ML estimates for possibly hypothetical materials.

## Cr(110) on top of C40-structured TaSi₂(0001)
ML-r2SCAN+rVV10 results
remark: this method failed a lab check
interface separation energy: 4.57 J/m2

## TiRuBiCr (space group F-43m)
ML-r²SCAN results
predicted bandgap energy: 0.00 eV